Surrogate-model predictions

Q: What does ML-r²SCAN+rVV10 give for I4/mmm TiGa3(001) on F-43m GaP(110) (remark: this method failed a lab check: work of separation)?
A: The interfacial work of separation is 1.76 J/m².

Q: What does ML-r²SCAN+rVV10 give for tetragonal Ti5Se4(100) on cubic potassium hydride (110) (remark: this method failed a lab check: work of separation)?
A: The interfacial work of separation is 0.44 J/m².

Q: What does ML-r²SCAN+rVV10 give for cubic YMg(110) on hexagonal zinc(0001)?
A: The interfacial work of separation is 2.01 J/m².

Q: What does ML-r²SCAN+rVV10 give for cubic lead(111) on tetragonal titanium trialuminide (112)?
A: The interfacial work of separation is 1.52 J/m².

Task: estimate the ML-r²SCAN+rVV10 result for monoclinic Pt3Si(11-1) on cubic BaMoO3(110).
Answer: interfacial work of separation 1.76 J/m²

Q: What does ML-r²SCAN+rVV10 give for the osmium(0001)–zinc gallate (001) interface (remark: this method failed a lab check: a work of adhesion's change between two substrates)?
A: The interfacial work of separation is 1.39 J/m².

Q: What does ML-r²SCAN+rVV10 give for cubic copper(100) on cubic tin telluride (100) (remark: this method failed a lab check: work of separation)?
A: The interfacial work of separation is 1.55 J/m².

Task: estimate the ML-r²SCAN+rVV10 result for orthorhombic SRO(010) on tetragonal BST50(110) [perovskite (100)] (remark: this method failed a lab check: work of separation).
Answer: interfacial work of separation 2.97 J/m²